Approximate values: calculated results with some random noise added.

System: Zn<sub>i</sub> migration in rutile TiO<sub>2</sub> (+2 charge state); functional: approximate r2SCAN meta-GGA; migration energy along [0 0 1]: about 0.21 eV.
The approximate r2SCAN meta-GGA value of the ΔE<sub>m</sub> for 3D migration for H<sub>i</sub> migration in wurtzite ZnO (+1 charge state) is about 0.42 eV.
For K<sub>i</sub> migration in zinc-blende ZnTe (+1 charge state) (remark: The lowest form's or the saddle's largest moves, in the smaller cell and then in HSE06, add up to over 0.8 Å, so HSE06's value is less sure), we find the approximate HSE06 hybrid DFT ΔE<sub>m</sub> for 3D migration to be 1.2 eV.
The value we adopt for the approximate r2SCAN meta-GGA ΔE<sub>m</sub> for 3D migration of Ge migration by the interstitial mechanism in TiO2 (I41/amd, anatase, charge +4) is about 2.18 eV.
Evaluating the E<sub>m</sub> in the (0 0 1) plane for Ar<sub>i</sub> migration in bulk 2H-MoS<sub>2</sub> (neutral) (remark: r2SCAN's barrier changed by -0.35 eV from the smaller supercell to the larger, so it may not be converged in the cell's size) with approximate r2SCAN meta-GGA gives about 1.35 eV.
